Rough figures, taken from calculations and perturbed at random.

For phosphorus substituted for silicon at site 6 (next to 4 Ti and 3 Si) in atomic layer 1 of wide sample 4 of an amorphous Ti0.50Si0.50 contact on silicon, the impurity segregation energy from the bulk at the approximate r2SCAN (VASP, relaxed, k points: 3) level of theory is -0.71 eV.
Approximate HSE06 migration energy barrier along the [0 0 1] direction for migration of the Pt interstitial in disilicon dinitride oxide (Cmc2_1, orthorhombic, orthorhombic, net charge 0): about 1.0 eV.
Within approximate HSE06, the pairing energy (neutral pair from neutral constituents, positive means attraction) for a Sc_Hf-Zr_Hf pair in o-hafnium(IV) oxide (Pca2_1, orthorhombic) comes to about 0.64 eV.
If approximate HSE06 is used for a F_O-Zr_Hf pair in ferroelectric orthorhombic hafnium(IV) oxide, the resulting pairing energy (neutral pair from neutral constituents, positive means attraction) is -0.17 eV.
With approximate r²SCAN, the energy of partitioning from GaN into AlN for Fe_Al or Fe_Ga at the AlN/GaN(0001) interface (2.85×10¹⁴ cm⁻²) is about -0.03 eV.
We consider C (110) [Fd-3m] on ZnPtF6 (01-12) [R-3], for which the approximate r2SCAN+rVV10 with HSE06 band edges barrier height for holes going from C to ZnPtF6 is 0.8 eV.
For migration of the Br interstitial in yttrium aluminium garnet (Ia-3d, cubic, garnet, singly positive), approximate HSE06 gives the 3D migration barrier as about 1.07 eV.
In the approximate r2SCAN with HSE06 band edges description of the Cr/CdTe (001) interface (remark: this method failed a lab check: a barrier's change between two contacts on one III–V crystal; this method failed a lab check: a barrier's change between two nitrides or other such compounds on Si or Ge), the ΦBn is about 0.16 eV.
In this work, the highest solute-jump saddle-point energy Esp for diffusion of Zr-site Ge via Zr vacancies in zirconium(III) nitride (Fm-3m, cubic, rock-salt) at the approximate r²SCAN level is about 1.6 eV.
Evaluating the segregation energy per point defect for the Σ5(210) grain boundary of Rh doped interstitially with C at site 1 with approximate r2SCAN (VASP, on a learned potential's structure, coarse mesh) gives -0.18 eV.
Our approximate HSE06 + SOC estimate of the barrier height for holes going from In0.3125Ga0.6875P to In0.0625Ga0.9375As for the junction between Ga0.6875In0.3125P and Ga0.9375In0.0625As, (001) orientation, at the in-plane lattice constant of Al0.5625Ga0.4375As is about -0.38 eV.
If you need the barrier height for electrons going from PbS to K2Te for K2Te (111) [Fm-3m] on PbS (100) [Fm-3m], approximate r2SCAN+rVV10 with HSE06 band edges gives about 1.74 eV.
Entry for diffusion of Ni-site Al via Ni vacancies in nickel (Fm-3m, cubic, fcc): approximate r²SCAN energy required to form a vacancy = about 1.2 eV.
With exchange and correlation described by approximate r²SCAN, the upper bound to the energy barrier for migration in three dimensions for migration of the Zn interstitial in aluminum(III) oxide (C2/m, monoclinic, θ-phase, doubly positive) is 2.32 eV.
With exchange and correlation described by approximate r²SCAN, the migration energy for two-dimensional diffusion in the (1 0 0) plane for migration of the Ar interstitial in zirconium(IV) oxide (P2_1/c, monoclinic, monoclinic, net charge 0) is about 2.20 eV.
In the case of F as an interstitial at the interface of AlN on GaN(0001) (2.85×10¹⁴ per cm²), the impurity segregation energy (interface minus bulk GaN) from approximate r²SCAN is -0.53 eV.
